A fitted model's guesses for known or invented materials (not simulated directly):

| formula | space group | case | theory | remark | result |
|---|---|---|---|---|---|
| Li2O2 | P-62m | - | ML-DFT (r2SCAN) | - | static k value 8 |
| Y$_{2}$NBr$_{3}$(001) slab | C2/m | - | ML-DFT (r2SCAN) | - | valence band maximum below the vacuum level 6.6 eV |
| CaLaNaSe2S | Cmcm | Zr on La's site | ML-hybrid DFT (HSE06) | further charges may be stable | charge-state transition level (0/+) referenced to the VBM 2.1 eV |
| CsMgScSe$_{3}$ | Cmcm | neutral selenium monovacancy, Se-rich | ML-r²SCAN+rVV10 | - | E$_{form}$ 4.0 eV |
| trigonal cesium iron molybdenum oxide CsFeMo₂O₈ | P3̄m1 | (0001) surface | ML-r²SCAN+U | - | surface formation energy 0.2 J/m² |
| Ti$_{2}$In$_{4}$PdAu$_{3}$ | P4/mmm | - | ML-DFT (r2SCAN) | - | estimated energy band gap 0.0 eV |
| Ba$_{3}$O$_{13}$ | Amm2 | - | ML-DFT (r2SCAN) | - | plasma energy 0.8 eV |
| glassy Fe$_{69}$Cr$_{11}$B$_{20}$ (at.%) | - | - | ML-DFT (r2SCAN) | a learned potential made the glass | volumetric mass density 7.2 g/cm3 |